Values estimated by a neural network for possibly hypothetical materials:

ML-r²SCAN+rVV10 run on Cu3ZnO4 [P42/mmc], (111) surface finished: surface energy = 1.27 J/m²
ML-DFT (LDA) run on Au4Pt3IrHf4 [Amm2, orthorhombic], (001) face finished: surface energy = 1.87 J/m²
ML-DFT (r2SCAN) run on Al3PdZr2 [R-3m, rhombohedral], (0001) face finished: surface energy = 1.93 J/m²
ML-DFT (r2SCAN) run on WCd11P24 [C222], (100) surface finished: surface energy = 0.59 J/m²
ML-DFT (r2SCAN) run on Ga2ZnZr [P4/mmm, tetragonal], (100) face finished: surface energy = 1.47 J/m²
ML-r²SCAN+rVV10 run on BiAsS3 [Pnma, orthorhombic], (301) face finished: surface energy = 0.31 J/m²
ML-DFT (r2SCAN) run on SnSc2S [P63/mmc, hexagonal], (10-10) face finished: surface energy = 0.84 J/m²
ML-r²SCAN+rVV10 run on AlZn2Mo [I4/mmm, tetragonal], (101) face finished: surface energy = 2.22 J/m²